{"formula": "Ba2VReO8", "sg": "I-4", "xc": "ML-r2SCAN+U", "remark": "without LO-TO splitting", "top zone-centre optical mode [cm⁻¹]": 959}
{"formula": "FrLiBr2", "sg": "Cmc2_1", "xc": "ML-r2SCAN+rVV10", "bulk elastic modulus [GPa]": 16}
{"formula": "MgNiAl2", "sg": "P4/mmm", "case": "(001)-oriented surface", "xc": "ML-r2SCAN+rVV10", "surface energy [J/m²]": 1.0}
{"formula": "Ag3TaS4", "sg": "P-43m", "xc": "ML-r2SCAN+rVV10", "remark": "without LO-TO splitting", "top zone-centre optical mode [cm⁻¹]": 387}